Estimates, from a fitted model

Table. ML-estimated modulus of compression [GPa].
ordered Hf0.25Ti0.75N: 290
MgNb2Se6 (P42/mnm): 56
FeCoO2 (R-3m): 168
Zr0.92S0.97O0.03: 125
K3H2S2BrO7: 23.0
GePt3: 229
tetragonal BaNi2As1.89P0.11 (I4/mmm, no. 139): 65
SrV2(Nb2O7)2: 152
K0.1Na0.9F: 45.6
SmLiNi: 43.2
Ir0.13Pt0.87O2: 241
C0.9975Ni0.0025: 438
Al2Ce4S3N4: 104
LaCeSe: 52
VS5: 17.2
K(NH3)Cl: 15.3
hexagonal HoMn3Ru2O9 (P63/mmc, no. 194): 167
Tl1.78Se0.85As0.15: 21.5
FeI6O6F9: 27.5
Ni2AlIr5B2: 292
BaCuO2: 85
cubic Ce2ZnS4 (Fd-3m, no. 227): 67
Al4Ga6Pt6O27: 206
Cs0.83In0.086Fe1.634Te2: 18.7